Estimates, from a fitted model

For each compound: ML-estimated lattice constant c [Å]; ML-estimated average volume per atom [Å³]; ML-estimated formation enthalpy [eV/atom]; ML-estimated highest Γ-point phonon frequency [cm⁻¹]
H$_{4}$K$_{2}$O$_{6}$W (I4/mmm), 8.87 13.4 -1.68 2508
Na5Al16Au10 (P63/m), 6.35 18.3 -0.40 356
LiNaO$_{4}$Se (P31c), 8.70 12.9 -1.62 945
Li$_{2}$Si$_{9}$Sr$_{5}$ (P4/nmm), 9.10 24 -0.44 499
NNd$_{2}$P (P4/nmm), 9.27 21 -1.60 397
Sr2NiN1.98C0.02 (I4/mmm), 13.48 18.4 -0.69 813
CeNaSe$_{2}$ (R-3m), 18.41 28 -1.96 195
BaFe(GeO3)2 (R-3m), 15.37 14.0 -2.20 868